# Output of a DFT surrogate

Compound & Space group & Functional & Hole mass [m_e] \\
\hline
NaS2 (sodium tetrasulfide) & P2_1/c, No. 14 & ML-DFT (r2SCAN) & 2.29 \\
LiMo8O12(PO4)8 & P-1 & ML-r²SCAN+U & 7.3 \\
K2Y2PuS6 & C2/m, No. 12 & ML-r²SCAN+rVV10 & 2.28 \\
Na4SiSn3F20 & C2/c & ML-DFT (r2SCAN) & 27.6 \\